W12Te2Se11O11 in C2/c, monoclinic
functional: ML-r2SCAN+D4
bulk modulus B0: 55 GPa

SnGe (Ge fraction 0.46875)/Al0.25Ga0.75As0.75P0.25 heterojunction, strained to GaAs (001)
functional: ML-HSE06+SOC
remark: this method failed a lab check
conduction-band offset (Al0.25Ga0.75As0.75P0.25 minus Sn0.53125Ge0.46875): 0.5 eV